Rough figures, taken from calculations and perturbed at random.

For the junction between Zn$_{0.5}$Mg$_{0.5}$S$_{0.5}$Se$_{0.5}$ and Zn$_{0.875}$Cd$_{0.125}$S$_{0.5}$Se$_{0.375}$Te$_{0.125}$, coherently strained to (001)-oriented GaAs, we find the approximate HSE06 + SOC electron barrier from the first layer into the second to be -0.29 eV.
This section concerns Si0.15625Ge0.84375/Si0.28125Ge0.71875 on Ge(001), whose electron barrier from the first layer into the second in approximate HSE06 + SOC is -0.03 eV.
What does approximate HSE06 + SOC give for the electron barrier from the first layer into the second of Ge/AlAs0.875P0.125 on GaAs(110) (remark: this method failed a lab check: barrier for electrons)? -0.11 eV.
Q: What is the approximate HSE06 + SOC electron barrier from the first layer into the second for In0.75Ga0.25As/In0.5Al0.5As on InP(001)? A: about 0.56 eV.
Applied to the junction between AlGaAs (Al fraction 0.875) and AlAsSb (Sb fraction 0.0625), coherently strained to (001)-oriented GaAs, approximate HSE06 + SOC gives the electron barrier from the first layer into the second as -0.20 eV.
